Rough figures, taken from calculations and perturbed at random

monoclinic hafnium dioxide, (La_Hf–Mg_Hf) defect complex by approximate HSE06 (remark: the host may rearrange around La_Hf–Mg_Hf(0); the host may rearrange around La_Hf–Mg_Hf(-1)) → (0/−) level relative to the valence band maximum 1.08 eV